Estimated by a model fitted to DFT

formula, case, method, defect-pair binding energy for Ag_Zn(-1) + As_Zn(+2) → Ag_Zn–As_Zn(+1) [eV]
wurtzite ZnO, As_Zn substitutional defect paired with substitutional Ag on the Zn site at nearest-neighbour distance, surrogate HSE06, 1.17